# Learned estimates of DFT results for possibly hypothetical materials

* amorphous Fe0.52Cu0.23Ga0.19C0.06: ML-r2SCAN meta-GGA (remark: a learned potential made the glass) density 7.9 g/cm³
* amorphous P0.73Sn0.15W0.12O2.48: ML-r2SCAN+rVV10 (remark: a learned potential made the glass) formation energy -2.2 eV/atom
* Ag2B2SeS3 in C2, Ag vacancy: ML-r2SCAN with HSE06 band edges (remark: further charges may be stable) transition level above valence band (0/-1) 0.1 eV
* amorphous Ti40Si37Al23 oxynitride with 28% N: ML-r2SCAN+rVV10 (remark: a learned potential made the glass) density 3.3 g/cm³
* BiGe2O4P in R3m: ML-r2SCAN meta-GGA mean lattice thermal conductivity with one isotope of each element at 300 K by the Boltzmann equation in r2SCAN 3.1 W/(m K)
* amorphous Si0.64P0.36O2.18: ML-r2SCAN+rVV10 (remark: a learned potential made the glass) density 2.3 g/cm³
* Ca2TiZrN4 in P2/m: ML-r2SCAN meta-GGA electron effective mass 0.4 m_e
* TmLuOs in P-4m2: ML-r2SCAN meta-GGA plasma frequency 2.7 eV
* SrCaSb4F16 in P-1, Sr and Sb on each other's sites, charge: 0: ML-r2SCAN+rVV10 energy to exchange two nearby atoms 1.0 eV
* CoAl on an AlSb(110) substrate: ML-r2SCAN with HSE06 band edges (remark: this method failed a lab check) electron barrier 0.9 eV
* pseudo-hollandite RbCr5Se8: ML-r2SCAN+rVV10, without spin-orbit coupling, over all directions electron effective mass 1.5 m_e
* CuNbWO6 in R3: ML-r2SCAN+U, without spin-orbit coupling, over all directions electron effective mass 1.9 m_e
* K6Bi4O9 in Pmmn: ML-r2SCAN meta-GGA electron effective mass 1.2 m_e
* Na4Sn3F10 in C2/c, (10-2) surface: ML-r2SCAN meta-GGA ionization potential 5.8 eV
* K(110)/IrO2(100): ML-r2SCAN+rVV10 (remark: this method failed a lab check) work of separation 2.1 J/m²
* amorphous P57Sc36Hf7 oxide: ML-r2SCAN+rVV10 (remark: a learned potential made the glass) Young's modulus 70 GPa
* TlV on top of amorphous Al2O3: ML-r2SCAN meta-GGA (remark: a learned potential made the glass) unrelaxed work of separation 0.4 J/m²
* Ag3TaSe2S2 in Cmm2, vacancy on the Ag sublattice (V_{Ag}), in the growth that favours it most: ML-r2SCAN+rVV10 with HSE06 band edges (remark: further charges may be stable) formation energy with Fermi level in mid gap 0.1 eV
* Hf2BeGeTe(11-20) surface in P-6m2: ML-r2SCAN+rVV10 surface energy 1.7 J/m2
* InxGa1−xAs (x = 0.25)/GaP1−xSbx (x = 0.3125) interface, strained to GaAs (001): ML-HSE06 with spin–orbit coupling (remark: this method failed a lab check) hole barrier from the first layer into the second -0.1 eV
* amorphous Ti51Si29La20 oxide: ML-r2SCAN meta-GGA (remark: a learned potential made the glass) formation energy -3.1 eV/atom
* SmTa2Si2(101) surface in I4/mmm: ML-r2SCAN meta-GGA surface energy 2.3 J/m2
* amorphous boron aluminum oxynitride (B0.71Al0.29O0.947N0.368): ML-r2SCAN+rVV10 (remark: a learned potential made the glass) formation energy -2.2 eV/atom
* amorphous Si0.38Zr0.38Mg0.24: ML-r2SCAN+rVV10 (remark: a learned potential made the glass) formation energy -0.4 eV/atom